Machine-learning estimates, not calculations

## Fm-3m TaN(100) on Pmmm KAuO2(001)
ML-predicted r2SCAN+rVV10 results
remark: this method failed a lab check: work of separation
work of separation: 0.3 J m⁻²

## D8m W5Si3(100) on a tetragonal LuVO4(110) substrate
ML-predicted r2SCAN+rVV10 results
remark: this method failed a lab check: work of separation
work of separation: 1.3 J m⁻²

## P4/mmm CoPt(100) on Cc Ga2S3(010)
ML-predicted r2SCAN+rVV10 results
remark: this method failed a lab check: work of separation
work of separation: 1.2 J m⁻²

## orthorhombic Cu3Sn(001) on a cubic Ge(100) substrate
ML-predicted r2SCAN+rVV10 results
remark: this method failed a lab check: work of separation
work of separation: 1.5 J m⁻²

## hexagonal Ti2InN(0001) on an α-Al(100) substrate
ML-predicted r2SCAN+rVV10 results
work of separation: 4.1 J m⁻²

## Fd-3m LaNi2(111) on P-3m1 Co2AlSi2(11-20)
ML-predicted r2SCAN+rVV10 results
work of separation: 2.4 J m⁻²

## rhombohedral Al2O3(0001) on a tetragonal AlInAs2(100) [zincblende (110)] substrate
ML-predicted r2SCAN+rVV10 results
work of separation: 0.9 J m⁻²

## orthorhombic CaBr2(100) on a rhombohedral RbTbS2(10-14) substrate
ML-predicted r2SCAN+rVV10 results
work of separation: 0.3 J m⁻²

## I4/mmm K2MgH4(001) on Fm-3m KCl(100)
ML-predicted r2SCAN+rVV10 results
work of separation: 0.2 J m⁻²

## hexagonal MoP(0001) on a hexagonal Zn(0001) substrate
ML-predicted r2SCAN+rVV10 results
work of separation: 3.6 J m⁻²

## cubic V3Sb(100) on a tetragonal SrO2(001) substrate
ML-predicted r2SCAN+rVV10 results
remark: this method failed a lab check: work of separation
work of separation: 5.5 J m⁻²

## orthorhombic TiSi(001) on a B2 TmTl(100) substrate
ML-predicted r2SCAN+rVV10 results
work of separation: 2.7 J m⁻²

## cubic PtAl(100) on a tetragonal Si3Ge(110) [diamond structure (100)] substrate
ML-predicted r2SCAN+rVV10 results
remark: this method failed a lab check: work of separation
work of separation: 2.2 J m⁻²

## tetragonal NbRu(101) on a hexagonal Nb2GaC(10-10) substrate
ML-predicted r2SCAN+rVV10 results
work of separation: 3.7 J m⁻²

## Fe2P-type Pd2Si(0001) on a trigonal Hf2N2S(0001) substrate
ML-predicted r2SCAN+rVV10 results
remark: this method failed a lab check: work of separation
work of separation: 1.8 J m⁻²

## tetragonal Mo3B2(100) on a C49 ZrSi2(021) substrate
ML-predicted r2SCAN+rVV10 results
work of separation: 4 J m⁻²

## tetragonal Cr5B3(112) on a hexagonal ZnS(10-10) substrate
ML-predicted r2SCAN+rVV10 results
remark: this method failed a lab check: work of separation
work of separation: 2.1 J m⁻²

## orthorhombic BaMgF4(010) on a cubic TiNiSn(110) substrate
ML-predicted r2SCAN+rVV10 results
work of separation: 0.9 J m⁻²

## tetragonal Ta2B(101) on an anti-ThCr2Si2-type La2BiO2(101) substrate
ML-predicted r2SCAN+rVV10 results
work of separation: 2.6 J m⁻²

## L12 VRh3(100) on a rock-salt ThGe(100) substrate
ML-predicted r2SCAN+rVV10 results
work of separation: 3.6 J m⁻²

## orthorhombic Pd7Se4(010) on a tetragonal CsN3(110) substrate
ML-predicted r2SCAN+rVV10 results
remark: this method failed a lab check: work of separation
work of separation: 0.2 J m⁻²

## t-HfO2(100) on an orthorhombic Si2N2O(110) substrate
ML-predicted r2SCAN+rVV10 results
work of separation: 2.6 J m⁻²

## CuAu-type NbIr(110) on a body-centered cubic Na(110) substrate
ML-predicted r2SCAN+rVV10 results
work of separation: 1.4 J m⁻²

## Fd-3m PrPt2(100) on I4/mmm Pt2Si(100)
ML-predicted r2SCAN+rVV10 results
work of separation: 3.1 J m⁻²

## Be(0001) on an IrO2(110) (rutile type) substrate
ML-predicted r2SCAN+rVV10 results
remark: this method has passed no lab check, and failed one on pairs that react
work of separation: 3.6 J m⁻²

## body-centered cubic Mo(110) on a tetragonal TaAs(001) substrate
ML-predicted r2SCAN+rVV10 results
work of separation: 5.1 J m⁻²

## orthorhombic PdGe(011) on a rhombohedral AgScO2(01-12) substrate
ML-predicted r2SCAN+rVV10 results
remark: this method failed a lab check: work of separation
work of separation: 0.9 J m⁻²

## L12-ordered CuAu3(110) on a cubic YB6(110) substrate
ML-predicted r2SCAN+rVV10 results
work of separation: 2.9 J m⁻²

## trigonal SiTe2(0001) on a body-centered cubic Nb(100) substrate
ML-predicted r2SCAN+rVV10 results
work of separation: 3.3 J m⁻²

## hexagonal WN(0001) on a rhombohedral Ti5Al2C3(0001) substrate
ML-predicted r2SCAN+rVV10 results
work of separation: 6.1 J m⁻²

## fluorite-type DyH2(111) on a CsCl-type ErMg(100) substrate
ML-predicted r2SCAN+rVV10 results
work of separation: 1.6 J m⁻²

## cubic RuTe2(100) on an orthorhombic KO(010) substrate
ML-predicted r2SCAN+rVV10 results
work of separation: 0.4 J m⁻²